Surrogate-model predictions

| compound | functional | remark | ideal work of separation [J/m^2] |
|---|---|---|---|
| Pt3Te4(0001)/CuAlS2(110) | estimated r2SCAN+rVV10 | this method failed a lab check: work of separation | 0.31 |
| P63/mmc Tl(10-11) on Pnma NiSi(001) | estimated r2SCAN+rVV10 | - | 1.44 |
| P4/nmm AgLaOS(102) on I4/mmm Sr2TiO4(001) | estimated r2SCAN+rVV10 | - | 1.01 |
| HfIr3(100)/OsAl2(110) | estimated r2SCAN+rVV10 | this method failed a lab check: work of separation | 4.99 |
| Ca(111)/YF3(111) (β-YF3 type) | estimated r2SCAN+rVV10 | this method failed a lab check: a work of adhesion's change between two substrates | 0.93 |
| Co2FeAl(100)/RuTe2(100) | estimated r2SCAN+rVV10 | this method failed a lab check: work of separation | 2.25 |
| Hf3Al3C5(0001)/MgGeAs2(100) | estimated r2SCAN+rVV10 | this method failed a lab check: work of separation | 2.15 |
| Pm-3m YZn(100) on Pnma NiGe(001) | estimated r2SCAN+rVV10 | - | 3.07 |
| hexagonal CdSe(0001)A/ZnTe(111)A | estimated r2SCAN+rVV10 | - | 0.81 |
| Hf(10-10)/Cu3Au(111) | estimated r2SCAN+rVV10 | - | 3.66 |
| TaB2(10-12)/FeGa3(101) | estimated r2SCAN+rVV10 | this method failed a lab check: work of separation | 4.02 |
| Gd2BiO2(101)/Rb2PtS2(011) | estimated r2SCAN+rVV10 | this method failed a lab check: work of separation | 0.68 |
| TiSi(110)/CaWO4(001) | estimated r2SCAN+rVV10 | this method failed a lab check: work of separation | 0.82 |
| Pt2Ge(10-10)/Ni3Si(110) | estimated r2SCAN+rVV10 | - | 3.88 |
| RuAl(100)/La2O2Se(0001) | estimated r2SCAN+rVV10 | this method failed a lab check: work of separation | 1.9 |
| Ni3Se2(01-12)/MgSc2S4(110) | estimated r2SCAN+rVV10 | this method failed a lab check: work of separation | 1.03 |
| Pm-3m YZn(110) on Pbam Ti9Se2(100) | estimated r2SCAN+rVV10 | - | 2.81 |
| Hf(0001)/O-terminated PtCoO2(01−11) (delafossite type) | estimated r2SCAN+rVV10 | this method has passed no lab check, and failed one on pairs that react | 5.38 |
| I4/mmm MoSi2(110) on F-43m GaAs(111)A | estimated r2SCAN+rVV10 | this method failed a lab check: work of separation | 1.51 |
| ScGe(001)/HfB12(110) | estimated r2SCAN+rVV10 | - | 3.09 |
| V3Sb(111)/Tl(0001) | estimated r2SCAN+rVV10 | - | 2 |
| Pm-3m TbMg(100) on P63/mmc Ti(10-10) | estimated r2SCAN+rVV10 | - | 2.81 |
| Au(100)/ZrPtGe(100) | estimated r2SCAN+rVV10 | - | 3.57 |
| cubic TaN(100)/TiRu(110) | estimated r2SCAN+rVV10 | - | 3.47 |